Estimates, from a fitted model

Columns: ML-estimated compression modulus [gigapascals]; ML-estimated thermal conductivity [W/(m K)]; ML-estimated highest zone-centre phonon frequency [cm⁻¹]; ML-estimated enthalpy of formation from the elements [eV/atom]; ML-estimated volume per atom [Å³]
SbSe$_2$: 29.6 1.3 254 -0.21 26.8
monoclinic CuPdO$_3$ (C2/c): 131 9 629 -0.55 10.71
H$_2$Ce(PO$_4$)$_2$: 42.5 3.1 2217 -2.50 12.39
Al0.98Ti0.02: 78 100 333 -0.08 16.86
DyAu4P12: 93 2.8 502 -0.30 18.99
SnH2 (Pnma): 11.0 6.3 2114 0.20 16.75
SmCO$_3$: 104 1.9 1480 -2.76 12.11
In$_5$Cu$_6$: 85 65 221 -0.06 17.14